Estimates for ideal, clean interfaces

compound & method & remark & work of separation [J/m²] \\
\hline
Li-terminated γ-LiAlO2-structured LiAlO2(101)/Li(110) interface & ML-predicted r2SCAN+rVV10 & this method failed a lab check: a work of adhesion's change between two substrates & 0.86 \\
Immm V3B4(001) on F-43m Li2AgSb(100) & ML-predicted r2SCAN+rVV10 & this method failed a lab check: work of separation & 2.35 \\
hexagonal HfB2(10-11)/orthorhombic YGe3(001) interface & ML-predicted r2SCAN+rVV10 & - & 2.41 \\
α-B6O(01-12)/triclinic HfZrO4(001) [baddeleyite (001)] interface & ML-predicted r2SCAN+rVV10 & - & 3.58 \\